Machine-learning estimates, not calculations

compound, method, remark, work of separation [J/m²]
Pm-3m ScPt3(100) on top of Pm-3m BaMoO3(100), ML-r2SCAN+rVV10, -, 2.89
P-3m1 NiTe2(0001) on top of R-3m Sb2Te3(0001), ML-r2SCAN+rVV10, this method failed a lab check: work of separation, 0.31
Sc(0001)/ReO3(110), ML-r2SCAN+rVV10, "this method has passed no lab check, and failed one on pairs that react", 4.08
Fm-3m Pt(111) on top of Pm-3m BaMoO3(100), ML-r2SCAN+rVV10, -, 2.11
I4/mmm Pt2Si(112) on Cmcm Pd3S(110), ML-r2SCAN+rVV10, -, 2.82
I-42d MgGeAs2(110) on Fm-3m Na2O(111), ML-r2SCAN+rVV10, -, 0.29
Pm-3m NdZn(111) on top of C2/m Ga4GeO8(20-1), ML-r2SCAN+rVV10, this method failed a lab check: work of separation, 1.5
P42/mnm CrO2(101) on C2/c ZnSiO3(100), ML-r2SCAN+rVV10, this method failed a lab check: work of separation, 1.51